ML estimates for possibly hypothetical materials (not calculations)

Calculations on Au$_{2}$LaNiRh(112) surface (P4/nmm, no. 129) with ML-RPBE yield an E$_{ads}$(C) from RPBE of 2.3 eV.

Calculations on Br$_{2}$CdIK (P2$_{1}$/m, no. 11) with ML-r²SCAN+rVV10 yield an average electron effective mass of 0.4 mₑ.

Calculations on In(101) [I4/mmm] on Ir$_{2}$Si(100) [Pnma], coincidence cell 2 with ML-r²SCAN+rVV10 (remark: this method failed a lab check) yield a work of interfacial separation of 3.4 J/m2.

Calculations on Sc on Cu's site in Cu2ScTiO4 (P-3m1) (in the growth that favours it most) with ML-r²SCAN with HSE06 band edges (remark: further charges may be stable) yield a defect formation energy E^f for a mid-gap Fermi level of 4.3 eV.

With ML-r²SCAN+rVV10, we obtain for I$_{4}$InK$_{2}$Rb (P2/m, no. 10) an average electron effective mass of 0.6 mₑ.

With ML-r²SCAN with HSE06 band edges, we obtain for a Be-site vacancy in chalcopyrite As$_{2}$BeGe (remark: further charges may be stable) a (0/-1) defect level above the top of the valence band of 0.2 eV.

Calculations on HfU6O12 (R-3) with ML-r²SCAN yield a G-modulus of 62 GPa.

Calculations on Bi$_{2}$CaSn$_{2}$ (R-3m, no. 166) with ML-r²SCAN yield a G-modulus of 22 GPa.